* amorphous As87Al13 oxynitride with 30% N: an ML model of a learned potential density 3.91 g/cm³
* amorphous Si0.78Y0.14W0.08O1.005N0.67: an ML model of a learned potential density 3.46 g/cm³